| Crystal | Symmetry | System | Method | Remark | Result |
|---|---|---|---|---|---|
| Ba2ZnAs | Amm2 | - | ML-r²SCAN+rVV10 | probably metallic, and in good metals electrons carry most of the heat | minimum lattice thermal conductivity 0.359 W/(m K) |
| amorphous Si0.45Mg0.33Zr0.13Al0.09Ox | - | - | ML-r²SCAN with HSE06's shift | a learned potential made the glass; this method failed a lab check | refractive index at 633 nm 1.666 |
| Rb2Cu2USe4 | C2/m | - | ML-r²SCAN+rVV10 shifted to the HSE06 gap | - | birefringence at 589 nm 0.57 |
| Ba2PdZn4Ga3 | P-4m2 | - | ML-r2SCAN meta-GGA | - | interband ε2 (0.75 eV) 44.1 |
| CaRh4GeAs2 | P4/mmm | - | ML-r2SCAN meta-GGA | - | density 8.46 g/cm³ |
| SmRh3Si2 | P6/mmm | - | ML-r2SCAN meta-GGA | - | resistivity times mean free path along worst axis 39.2 ×10⁻¹⁶ Ω m² |
| YMo2Ti2 | I4/mmm | - | ML-r2SCAN meta-GGA | - | permittivity at 633 nm (ε1) 3.8 |
| Tb3Ag3Sb4 | I-43d | 300 K | ML-r2SCAN meta-GGA | - | lattice thermal conductivity in 100 nm grains 0.83 W/(m K) |
| MgInAl2 | P4mm | - | ML-r2SCAN meta-GGA | - | mean interband ε2 from 800 to 2500 nm 78.4 |
| Bi2MgMnO6 | R3 | - | ML-r²SCAN+U and HSE06 | - | largest longitudinal g 68 mV m/N |
| ScCu8Ge3 | R3m | - | ML-r2SCAN meta-GGA | - | colour CIELAB (L*) 84.0 |
| Ca4La2Mg2Ga8Sn6Ir7 | P-4m2 | - | ML-r2SCAN meta-GGA | - | sunlight absorbed by an opaque piece 45.8 % |
| Bi2TeSe2 | R3m | - | ML-HSE06 with spin–orbit coupling | - | electron density of states mass 0.188 m_e |
| Ru5Co | P-62m | - | ML-r2SCAN meta-GGA | - | states at Fermi level 0.82 per eV per atom |
| Li2ZrMn3PbO11 | C2/c | - | ML-r2SCAN meta-GGA | - | vibrational free energy (600 K) -25 meV/atom |
| amorphous Si68Bi28Fe4 oxynitride with 70% N | - | - | ML-r²SCAN+rVV10 | a learned potential made the glass | mean coordination of the cations 4.41 |